tetragonal MgPdZr6 (I4/mmm, tetragonal) by ML-r²SCAN → Im ε_inter at ħω = 2 eV 22.6
tetragonal Ga4Pd3RhY2 (P-4m2, tetragonal) by ML-r²SCAN → Im ε_inter at ħω = 2 eV 12.4
YCuZn2 (Cmcm) by ML-r²SCAN → Im ε_inter at ħω = 2 eV 17.9
orthorhombic Hf3P4Ti (Cmmm, orthorhombic) by ML-r²SCAN → Im ε_inter at ħω = 2 eV 10.4